{"compound": "trigonal Ir2CrMo2N", "space_group": "P3m1, No. 156", "method": "ML-r²SCAN", "bulk modulus [GPa]": 305}
{"compound": "rhombohedral NbSrO2", "space_group": "R-3, No. 148", "system": "(01-12) slab", "method": "ML-r²SCAN", "surface energy [J/m²]": 0.79}
{"compound": "CoBr3 (2L)", "method": "ML-r2SCAN+rVV10", "remark": "this method failed a lab check", "work of separation [J/m²]": 0.224}
{"compound": "InAs with an a-AlGaS3 overlayer", "method": "ML-r2SCAN with hybrid band edges", "remark": "a learned potential made the glass; this method failed a lab check", "electron barrier [eV]": 2.79}
{"compound": "orthorhombic YSb3S6", "space_group": "Pmn2_1, No. 31", "method": "ML-r²SCAN", "shear modulus [GPa]": 15.1}
{"compound": "a-SiO2/(Ag,Zr)O_x/a-HfO2 (Ag:Zr = 50:50 in the interlayer)", "method": "ML-r²SCAN", "remark": "a learned potential made the glass; this method failed a lab check; the HfO2 is largely crystalline", "threshold shift [V]": -0.677}
{"compound": "Ti3W(PO4)6", "space_group": "R3", "system": "W migration by the vacancy mechanism, charge: 1, path: the easiest", "method": "ML-r2SCAN on a learned potential's paths", "migration barrier [eV]": 2.75}
{"compound": "triclinic KNaO4", "space_group": "P-1, No. 2", "method": "ML-r²SCAN", "formation energy [eV per atom]": -0.88}
{"compound": "cubic ZnLa2Se4", "space_group": "Fd-3m, No. 227", "method": "ML-r2SCAN+rVV10", "mean electron effective mass [electron masses]": 0.215}
{"compound": "TiN/AlGaSb2(001) interface", "method": "ML-r²SCAN", "interface energy [J/m²]": 1.58}
{"compound": "Na2AgAlAs2", "space_group": "Ibam", "method": "ML-HSE06, on the structure from r2SCANh", "electronic permittivity in HSE06": 8.4}
{"compound": "orthorhombic ScNd2SbO7", "space_group": "Imma, No. 74", "method": "ML-r²SCAN", "remark": "without LO-TO splitting", "highest zone-center phonon frequency [cm⁻¹]": 762}
{"compound": "tetragonal BiAl2Sc5", "space_group": "I4/mcm, No. 140", "method": "ML-r²SCAN", "plasma frequency [eV]": 1.89}
{"compound": "rhombohedral Sn3SrS4", "space_group": "R3m, No. 160", "method": "ML-HSEsol", "static dielectric constant": 37.4}
{"compound": "junction between CdTe and Cd0.875Mg0.125Se0.375Te0.625 grown on CdTe(110)", "method": "ML-HSE06+SOC", "remark": "this method failed a lab check", "electron barrier from the first layer into the second [eV]": -0.32}
{"compound": "Ga8SiGe6", "space_group": "P-1", "method": "ML-r²SCAN", "formation energy [eV per atom]": 0.00}